Mg2Ge2AsP3 (space group C2, #5), point defect Ge_Mg
functional: ML-r2SCAN with HSE06 band edges
remark: further charges may be stable
transition level above valence band (+1/0): 1.26 eV

Pr3SbO7 (space group Cmcm, #63)
functional: ML-DFT-r2SCAN
remark: 4f levels left out
estimated band gap: 3.62 eV

BiSb2S5 (space group R-3m, #166)
functional: ML-r2SCAN+rVV10
estimated band gap: 0.00 eV

tetragonal CuAu(001)/rhombohedral MgPSe3(0001) junction
functional: ML-r2SCAN+rVV10
remark: this method failed a lab check
work of separation: 1.39 J/m²